Read every value below as a machine-learned estimate of what the stated method would give, not as a calculation or measurement. Some random noise has been added.

Our surrogate HSE06 estimate of the pair dissociation energy (energy needed to split the neutral pair into isolated neutral defects) for an interstitial Nb atom paired with the Cu-on-Si substitution at nearest-neighbour distance in Si is 2.3 eV.
In the case of substitutional C on the Si site located at the Si(001)/ZrNi2Si2 (relaxed from COD 1530965) boundary (remark: an idealized interface), the segregation energy (minimum dopant energy over interface sites minus its energy within the semiconductor) from surrogate r2SCAN is about 0.2 eV.
Estimated binding energy (drop in energy from two distant neutral defects to one neutral pair) for a complex of Cu at a site normally held by Zn and the Cu interstitial at nearest-neighbour separation in ZnSe (surrogate HSE06): about 2.34 eV.
In this work, the work of separation for Ni(111) on MgGa2O4(001) (spinel structure) with 1.2e15 atoms/cm² of F between them (remark: this method failed a lab check: a work of adhesion's change between two substrates) at the surrogate r2SCAN+rVV10 level is 0.6 J/m².
For a system consisting of the TiCu/Si(001) heterointerface hosting substitutional Sn (remark: an idealized interface), the surrogate r2SCAN segregation energy (energy change on moving the dopant from inside the semiconductor to its most stable interface site) is -0.90 eV.
In the surrogate HSE06 description of substitutional vanadium on the Ga site adjacent to interstitial Zn in In0.5Ga0.5As, with In and Ga in alternate (001) planes (the real alloy is mostly random), the neutral-state binding energy is about 1.2 eV.
In this work, the interface segregation energy for the Cr interstitial at the interface of Si(110) with an overlayer of NbPt2 (remark: an idealized interface) at the surrogate r2SCAN level is -1.4 eV.
In the surrogate HSE06 description of a pair of adjacent defects in α-Al2O3 comprising the B interstitial and the As_O substitutional defect (remark: all defects neutral), the defect-defect binding energy is about 6.52 eV.
Surrogate r2SCAN | La(001) on YF3(010) (β-YF3 structure) with H at an areal density of 8.4 nm^-2 between them (remark: not checked against measurements) | separation energy per unit area (after relaxation, impurity kept on the side that minimizes the energy) | 0.70 J/m²
If you need the neutral-pair binding energy (positive when the pair is more stable than its separate neutral parts) for a single C atom replacing Si directly beside substitutional Au in Si (Fd-3m), surrogate HSE06 gives about 0.0 eV.
For a single Se atom replacing Si at the interface that Si(110) forms with PtGe2 (remark: an idealized interface), the surrogate r2SCAN interface segregation energy (lowest-energy interface site minus semiconductor bulk site) is about -2.59 eV.
